Estimates, from a fitted model

Co(SbS2)2 | ML-estimated enthalpy of formation ΔH_f | -0.44 eV/atom

Cr0.89Fe0.11 | ML-estimated enthalpy of formation ΔH_f | 0.01 eV/atom

Pr2SiO5 | ML-estimated enthalpy of formation ΔH_f | -3.7 eV/atom

NiBiO4 | ML-estimated enthalpy of formation ΔH_f | -1.0 eV/atom

Pb2Ge7O16 | ML-estimated enthalpy of formation ΔH_f | -1.8 eV/atom

CeTl2 | ML-estimated enthalpy of formation ΔH_f | -0.46 eV/atom

Mn3Co2B | ML-estimated enthalpy of formation ΔH_f | -0.19 eV/atom

Cs2NaNdF6 | ML-estimated enthalpy of formation ΔH_f | -3.6 eV/atom